Estimated by a model fitted to DFT

monoclinic HfO2, Na on Hf's site next to Ni on Hf's site by ML-predicted HSE06 => association energy for Na_Hf(-1) + Ni_Hf(0) → Na_Hf–Ni_Hf(-1) 1.13 eV
β-Ga2O3, interstitial Cl atom and one Ta atom in place of a host Ga atom side by side by ML-HSE06 => fixed-charge binding energy for Ta_Ga(+1) + Cl_i(-1) → Ta_Ga–Cl_i(0) 0.95 eV